Estimates for ideal, clean interfaces

When P63/mmc Er(0001) on P-3m1 HfS2(0001) is calculated with ML-predicted r2SCAN+rVV10 (remark: this method failed a lab check: work of separation), the work of separation is 2.6 J/m².